These calculated values have been blurred a little, so none is exact

| Compound | System | Method | Remark | (6+/5+) defect level above the top of the valence band [eV] |
|---|---|---|---|---|
| m-hafnium(IV) oxide | oxygen-site nitrogen next to a copper interstitial defect | approximate HSE06 | the host may rearrange around N_O–Cu_i(+6); N_O–Cu_i(+6) may not be converged; N_O–Cu_i(+5) may not be converged | 0.85 |